Surrogate-model predictions

4H-silicon carbide [P6$_3$mc], Ge$_{\mathrm{C}}$–V$_{\mathrm{C}}$ center by ML-predicted HSE06 => binding energy of the complex for (Ge$_{\mathrm{C}}$–V$_{\mathrm{C}}$)$^{-}$ from Ge$_{\mathrm{C}}^{0}$ + V$_{\mathrm{C}}^{-}$ (energy cost of separating the pair) 1.33 eV
aluminum nitride, pair made of a calcium-for-aluminum substitution and interstitial vanadium by ML-HSE06 => binding energy of the complex for neutral pair from neutral constituents (energy cost of separating the pair) 4.19 eV